# Learned estimates of DFT results for real and hypothetical materials (not simulated directly)

Task: estimate the ML-r2SCAN+rVV10 result for HgZn2B4Se9 (P3m1).
Answer: compression modulus 51.9 GPa